Machine-learning estimates, not calculations

| Compound | Method | Remark | Interfacial work of separation [J m-2] |
|---|---|---|---|
| In(101) on Nd$_{2}$O$_{2}$Se(0001) | ML-estimated r²SCAN+rVV10 | this method failed a lab check: work of separation | 0.64 |
| Pm-3m VRh3(100) on Fm-3m Al(100) | ML-estimated r²SCAN+rVV10 | - | 5.21 |
| Imm2 Cu2SnTe3(010) on Fm-3m Cu(110) | ML-estimated r²SCAN+rVV10 | - | 1.71 |
| P63/mmc Ho(0001) on C2/c BeP2(11-1) | ML-estimated r²SCAN+rVV10 | this method failed a lab check: work of separation | 2.54 |
| P-6m2 NbN(10-10) on P42/mnm MnF2(110) | ML-estimated r²SCAN+rVV10 | this method failed a lab check: work of separation | 1.04 |
| TaSb$_{2}$(20-1) on trigonal SiO$_{2}$(10-10) | ML-estimated r²SCAN+rVV10 | this method failed a lab check: work of separation | 1.51 |
| NbRh$_{3}$(110) on SrSnO$_{3}$(001) | ML-estimated r²SCAN+rVV10 | this method failed a lab check: work of separation | 2.84 |
| P6/mmm SrAg5(11-21) on I4/mmm TiAl3(112) | ML-estimated r²SCAN+rVV10 | - | 2.08 |
| Sc$_{3}$InN(110) on Mo(110) | ML-estimated r²SCAN+rVV10 | - | 2.7 |
| Ni$_{2}$Ge(100) on Ba$_{2}$ZnSb$_{2}$(011) | ML-estimated r²SCAN+rVV10 | this method failed a lab check: work of separation | 1.57 |
| MoC(11-20) on Ni(100) | ML-estimated r²SCAN+rVV10 | - | 4.42 |
| Pr$_{2}$O$_{2}$S(01-11) on Sb$_{2}$S$_{3}$(101) | ML-estimated r²SCAN+rVV10 | - | 0.58 |
| fcc Co(110) on ErMg(110) | ML-estimated r²SCAN+rVV10 | - | 3.36 |
| Fm-3m CaSe(100) on I-42d CuAlTe2(110) | ML-estimated r²SCAN+rVV10 | - | 0.46 |
| CoPt(001) on Mo$_{2}$C(111) | ML-estimated r²SCAN+rVV10 | - | 4.37 |
| Fm-3m Ag(110) on F-43m GaP(110) | ML-estimated r²SCAN+rVV10 | this method failed a lab check: work of separation | 1.23 |
| CaHI(001) on CaMg$_{2}$N$_{2}$(10-11) | ML-estimated r²SCAN+rVV10 | - | 0.26 |
| Pm-3m ThTe(110) on R-3m Bi2Te2Se(0001) | ML-estimated r²SCAN+rVV10 | this method failed a lab check: work of separation | 0.94 |
| CoAl(110)–ZrO2-ended cubic perovskite-structured BaZrO$_{3}$(001) interface | ML-estimated r²SCAN+rVV10 | this method failed a lab check: a work of adhesion's change between two substrates | 1.25 |
| NbGa$_{3}$(001) on Ge$_{2}$Sb$_{2}$Te$_{5}$(0001) | ML-estimated r²SCAN+rVV10 | this method failed a lab check: work of separation | 1.02 |
| GaP(110) on ZnSe(110) | ML-estimated r²SCAN+rVV10 | - | 1.54 |
| HfGe$_{2}$(021) on Re(0001) | ML-estimated r²SCAN+rVV10 | - | 3.53 |
| Ca$_{3}$WO$_{6}$(10-1) on InGaP$_{2}$(100) [zincblende (110)] | ML-estimated r²SCAN+rVV10 | - | 1.26 |
| PaN(111) on Na(100) | ML-estimated r²SCAN+rVV10 | - | 1.03 |
| LiPd(10-10) on SrRuO$_{3}$(010) | ML-estimated r²SCAN+rVV10 | - | 3.11 |
| LuRh$_{2}$(110) on Sc$_{3}$InN(100) | ML-estimated r²SCAN+rVV10 | - | 3.71 |
| Cd(10-11) on CrO$_{2}$(110) | ML-estimated r²SCAN+rVV10 | - | 1.25 |
| I4/m Nb4N5(100) on P4/nmm BaHI(001) | ML-estimated r²SCAN+rVV10 | this method failed a lab check: work of separation | 0.4 |
| CaMg$_{2}$Sb$_{2}$(0001) on TlBr(110) | ML-estimated r²SCAN+rVV10 | - | 0.64 |
| bcc W(110) on TbN(100) | ML-estimated r²SCAN+rVV10 | this method failed a lab check: work of separation | 2.55 |
| Mn$_{2}$Au(110) on Ca$_{3}$SnO(110) | ML-estimated r²SCAN+rVV10 | this method failed a lab check: work of separation | 1.04 |
| ZnSb$_{2}$O$_{6}$(100) on Ca$_{4}$Sb$_{2}$O(001) | ML-estimated r²SCAN+rVV10 | - | 1.3 |